Neural-network predictions for known or invented materials (not first-principles results).

Crystal; Symmetry; System; Method; Ionisation energy [eV]
YPO4; I41/acd; (101) surface, from the bulk band edges; ML-HSE; 6.68
Tl2GeO3(100) surface; C2/m; from the bulk band edges; ML-r2SCAN+rVV10; 5.12
YAl8TlIn3Ga3N16(02-21) surface; P3m1; from the bulk band edges; ML-r²SCAN; 4.91
Bi16O25(001) surface; I-42m; from the bulk band edges; ML-r²SCAN; 4.75
Bi2ZrO5; Cmc21; (310) surface, from the bulk band edges; ML-r²SCAN; 6.64
LiSrSb(101) surface; Pnma; from the bulk band edges; ML-HSE; 3.05
MnPt2O6; Pnnm; (121) surface, from the bulk band edges; ML-r²SCAN; 7.00
NaScTe2(01-12) surface; R-3m; from the bulk band edges; ML-r2SCAN+rVV10; 5.08
IrGaTaO6(110) surface; P4_2nm; from the bulk band edges; ML-r²SCAN; 6.48
PbNi2V2O8; Cc; (010) surface, from the bulk band edges; ML-HSE; 7.87
AgPTeS; Cc; (010) surface, from the bulk band edges; ML-HSE; 5.54
Mg8ZnSnSb2Se13(31-1) surface; C2/c; from the bulk band edges; ML-HSE; 4.42
SrCo3(CO3)4; R3; (02-21) surface, from the bulk band edges; ML-HSE; 6.79
GaInS3; Cc; (010) surface, from the bulk band edges; ML-HSE; 6.72
InTaO4(100) surface; P2/c; from the bulk band edges; ML-HSE; 8.02
HfMnIrAl(118) surface; I-4m2; from the bulk band edges; ML-HSE; 4.31